Machine-learning estimates, not calculations

At the surrogate HSE level, Al on Ge's site next to interstitial F in zinc-blende SiGe [F-43m] (an ordered alloy) (remark: shallow levels aren't counted) shows a (2-/0) CTL above the VBM of 0.92 eV.
At the ML-predicted HSE level, a Cl–F defect pair (Cl<sub>i</sub>–F<sub>O</sub>) in cubic yttrium oxide [Ia-3] (remark: shallow levels aren't counted) shows a (+/2+) CTL above the VBM of 1.72 eV.
At the ML-HSE level, Zr on Al's site next to interstitial Na in alpha-Al2O3 [R-3c] (remark: shallow levels aren't counted) shows a (-/0) CTL above the VBM of 7.46 eV.
At the ML-estimated HSE level, a Ti–B defect pair (Ti<sub>In</sub>–B<sub>In</sub>) in cubic indium phosphide [F-43m] (remark: shallow levels aren't counted) shows a (0/+) CTL above the VBM of 1.01 eV.
At the surrogate HSE level, a Co–As defect pair (Co<sub>i</sub>–As<sub>Si</sub>) in diamond cubic silicon (remark: shallow levels aren't counted) shows a (+/2+) CTL above the VBM of 0.66 eV.
According to surrogate HSE, a Si–Sc defect pair (Si<sub>Hf</sub>–Sc<sub>Hf</sub>) in baddeleyite-type hafnium oxide (remark: shallow levels aren't counted) has a (+/2+) CTL above the VBM of 0.26 eV.
According to ML-HSE, a Mn–As defect pair (Mn<sub>Al</sub>–As<sub>O</sub>) in rhombohedral perovskite lanthanum aluminate (remark: shallow levels aren't counted) has a (4+/5+) CTL above the VBM of 1.1 eV.
According to ML-estimated HSE, a Ti–Cl defect pair (Ti<sub>Si</sub>–Cl<sub>Si</sub>) in 4H-silicon carbide [P6<sub>3</sub>mc] (remark: shallow levels aren't counted) has a (-/0) CTL above the VBM of 2.41 eV.
According to surrogate HSE, P on In's site next to interstitial vanadium (V, which isn't a vacancy) in bixbyite In2O3 [Ia-3] (remark: shallow levels aren't counted) has a (3+/5+) CTL above the VBM of 1.39 eV.
According to estimated HSE, a N–P defect pair (N<sub>i</sub>–P<sub>C</sub>) in cubic carbon [Fd-3m] (remark: shallow levels aren't counted) has a (-/0) CTL above the VBM of 5.1 eV.
According to surrogate HSE, a Sb–As defect pair (Sb<sub>Zn</sub>–As<sub>O</sub>) in wurtzite zinc oxide [P6<sub>3</sub>mc] (remark: shallow levels aren't counted) has a (0/+) CTL above the VBM of 2.2 eV.
According to surrogate HSE, a Nb–C defect pair (Nb<sub>W</sub>–C<sub>Se</sub>) in 2H-tungsten diselenide (remark: shallow levels aren't counted) has a (2-/-) CTL above the VBM of 1.09 eV.